Machine-learning estimates, not calculations

## monoclinic HfO2 (space group P21/c), single Be atom replacing Hf with O at an interstitial site as its nearest neighbour
ML-predicted HSE06 results
neutral binding energy: 1.93 eV

## monoclinic ZrO2 (space group P21/c), N on O's site next to Zn on Zr's site
ML-estimated HSE06 results
remark: shallow levels aren't counted
transition level above valence band (+2/+1): 1.99 eV

## HfZrO4 (space group Pc), cadmium replacing a zirconium atom paired with an O_i interstitial, an ordered alloy
ML-estimated HSE06 results
Fermi-level-dependent binding energy at the conduction band's bottom: -0.12 eV

## 4H-SiC (space group P63mc), Ti on Si's site next to vanadium (V, which isn't a vacancy) on Si's site
ML-DFT-HSE06 results
complex binding energy ((Ti_{Si}–vanadium_{Si})′ formed from Ti_{Si}× + vanadium_{Si}′, positive = bound): 0.19 eV

## wurtzite GaN (space group P63mc), 1NN complex of one O atom in place of a host N atom with C at an interstitial site
ML-HSE06 results
binding energy of the 0 complex: 1.22 eV

## Al2O3, substitutional Si on the O sublattice diffusing with a O vacancy with charge 0, corundum
ML-predicted r2SCAN results
rate-limiting migration barrier: 3.54 eV

## Si, mobile interstitial I [+1], diamond-cubic
surrogate HSE06 results
migration barrier: 1.88 eV

## α-quartz SiO2, nearest-neighbor pair of a Zn atom occupying a Si site and C substituting for Si
estimated HSE06 results
complex binding energy, C_Si(0) + Zn_Si(-2) → C_Si–Zn_Si(-2): 0.67 eV

## GeO2, C in interstitial configuration with charge +4, α-quartz
estimated r2SCAN results
migration barrier: 1.2 eV

## wurtzite ZnO (space group P63mc), Ag occupying one Zn site immediately neighbouring C occupying one Zn site
ML-predicted HSE06 results
remark: shallow levels aren't counted
thermodynamic charge transition level (+2/+1) from the valence band: 0.43 eV